Learned estimates of DFT results (not first-principles results)

At the ML-r²SCAN level, Fe4Pd2PtRh8 in Cmcm shows a shear modulus of 96 GPa.

According to ML-r²SCAN, ScPtSi₂ in Cmcm, #63 has a shear modulus of 55 GPa.

At the ML-r²SCAN level, C₉H₁₂N₂O₄ in P1̄, #2 shows a shear modulus of 6.3 GPa.

At the ML-r²SCAN level, K3LuSi2O7 in Im-3 shows a shear modulus of 48.5 GPa.